Predictions of a model fitted to DFT for real and hypothetical materials.

formula & method & remark & W_sep [J/m²] \\
\hline
C2/m NbTe2(20-1) on R-3m LaSb5O12(10-14) & ML-r²SCAN+rVV10 & this method failed a lab check & 0.4 \\
NaCl-type InTe(111) on an orthorhombic Y3Ge4(001) substrate & ML-r²SCAN+rVV10 & this method failed a lab check & 1.4 \\
tetragonal SnO(001) on a monoclinic Ir4Si5(001) substrate & ML-r²SCAN+rVV10 & this method failed a lab check & 1.3 \\
Fm-3m Xe(111) on P63/mmc Pm(0001) & ML-r²SCAN+rVV10 & this method failed a lab check & 0.3 \\